According to ML-DFT-r2SCAN, Zr3Rh on amorphous ZrO2 with 4.5 O/nm² between them (remark: a learned potential made the glass; this method failed a lab check) has an effective work function of 3.6 eV.

According to ML-DFT-r2SCAN, NiPt on amorphous ZrO2 with 2 O/nm² between them (remark: a learned potential made the glass; this method failed a lab check) has an effective work function of 5.1 eV.

According to ML-DFT-r2SCAN, LuTc in contact with amorphous Al₂O₃, with 4.5 O/nm² at the interface (remark: a learned potential made the glass; this method failed a lab check) has an effective work function of 3.5 eV.

At the ML-DFT-r2SCAN level, crystalline Ru₃Ni in contact with amorphous HfO₂, with 4.5 O/nm² at the interface (remark: a learned potential made the glass; this method failed a lab check) shows an effective work function of 5.1 eV.

According to ML-DFT-r2SCAN, crystalline Si on amorphous HfSiO4 with 4.5 O/nm² between them (remark: a learned potential made the glass; this method failed a lab check) has an effective work function of 4.1 eV.

At the ML-DFT-r2SCAN level, crystalline TaTi in contact with amorphous HfO₂, with 4.5 O/nm² at the interface (remark: a learned potential made the glass; this method failed a lab check) shows an effective work function of 3.7 eV.

According to ML-DFT-r2SCAN, crystalline V3Mo on amorphous HfO2 (remark: a learned potential made the glass; this method failed a lab check) has an effective work function of 3.8 eV.

At the ML-DFT-r2SCAN level, Sc₃In in contact with amorphous ZrO₂ (remark: a learned potential made the glass; this method failed a lab check) shows an effective work function of 3.6 eV.

According to ML-DFT-r2SCAN, crystalline TaAlN2 on amorphous HfSiO4 (remark: a learned potential made the glass; this method failed a lab check) has an effective work function of 4.3 eV.

At the ML-DFT-r2SCAN level, Al₃Cd in contact with amorphous SiO₂ (remark: a learned potential made the glass; this method failed a lab check) shows an effective work function of 3.8 eV.

At the ML-DFT-r2SCAN level, Ca₃Au in contact with amorphous Al₂O₃, with 7 O/nm² at the interface (remark: a learned potential made the glass; this method failed a lab check) shows an effective work function of 3.4 eV.

At the ML-DFT-r2SCAN level, BaSi₃ in contact with amorphous HfO₂ (remark: a learned potential made the glass; this method failed a lab check) shows an effective work function of 3.3 eV.

At the ML-DFT-r2SCAN level, largely disordered La₃Ir in contact with amorphous ZrO₂ (remark: a learned potential made the glass; this method failed a lab check) shows an effective work function of 3.5 eV.

At the ML-DFT-r2SCAN level, Pt3Fe on amorphous HfO2 (remark: a learned potential made the glass; this method failed a lab check) shows an effective work function of 4.9 eV.

At the ML-DFT-r2SCAN level, CaTa in contact with amorphous Al₂O₃ (remark: a learned potential made the glass; this method failed a lab check) shows an effective work function of 3.3 eV.

According to ML-DFT-r2SCAN, crystalline Ti3AlN4 on amorphous ZrO2 with 4.5 O/nm² between them (remark: a learned potential made the glass; this method failed a lab check) has an effective work function of 4.6 eV.